formula; functional; remark; result
Ge channel with an Al0.9Ti0.1O1.55 dielectric; ML-r2SCAN with hybrid band edges; "a learned potential made the glass; this method failed a lab check"; ΔE_c (Al0.9Ti0.1O1.55 minus Ge) 2.38 eV
4H-SiC channel with a Si0.9La0.1O0.43N1.01 dielectric; ML-r2SCAN with hybrid band edges; "a learned potential made the glass; this method failed a lab check"; ΔE_c (Si0.9La0.1O0.43N1.01 minus 4H-SiC) 1.75 eV
amorphous Al0.6La0.4O1.8 on monolayer MoTe2; ML-r2SCAN with hybrid band edges; "a learned potential made the glass; this method failed a lab check"; ΔE_c (Al0.6La0.4O1.8 minus MoTe2) 2.40 eV
SiGe3 channel with a HfxTi1−xO2 (x = 0.8) dielectric; ML-r2SCAN with hybrid band edges; "a learned potential made the glass; this method failed a lab check"; ΔE_c (Hf0.8Ti0.2O2 minus SiGe3) 1.75 eV
single-layer MoS2 channel with an Y0.8Zr0.2O1.6 dielectric; ML-r2SCAN with hybrid band edges; "a learned potential made the glass; this method failed a lab check"; ΔE_c (Y0.8Zr0.2O1.6 minus MoS2) 3.36 eV
4H-SiC channel with a Ti0.6Ga0.4O1.31N0.33 dielectric; ML-r2SCAN with hybrid band edges; "a learned potential made the glass; this method failed a lab check"; ΔE_c (Ti0.6Ga0.4O1.31N0.33 minus 4H-SiC) -0.42 eV
GaN channel with a Sc0.7Al0.3O1.5 dielectric; ML-r2SCAN with hybrid band edges; "a learned potential made the glass; this method failed a lab check"; ΔE_c (Sc0.7Al0.3O1.5 minus GaN) 2.00 eV
single-layer WSe2 channel with a TaYO4 dielectric; ML-r2SCAN with hybrid band edges; "a learned potential made the glass; this method failed a lab check"; ΔE_c (TaYO4 minus WSe2) 1.41 eV
4H-SiC channel with a Sr0.6Si0.4O1.4 dielectric; ML-r2SCAN with hybrid band edges; "a learned potential made the glass; this method failed a lab check"; ΔE_c (Sr0.6Si0.4O1.4 minus 4H-SiC) 0.97 eV
amorphous BaTiO3 on monolayer WSe2; ML-r2SCAN with hybrid band edges; "a learned potential made the glass; this method failed a lab check"; ΔE_c (BaTiO3 minus WSe2) 2.65 eV
amorphous Y2Ca2O5 on GaAs; ML-r2SCAN with hybrid band edges; "a learned potential made the glass; this method failed a lab check"; ΔE_c (Y2Ca2O5 minus GaAs) 1.61 eV
single-layer MoS2 channel with an AlLaO3 dielectric; ML-r2SCAN with hybrid band edges; "a learned potential made the glass; this method failed a lab check"; ΔE_c (AlLaO3 minus MoS2) 3.42 eV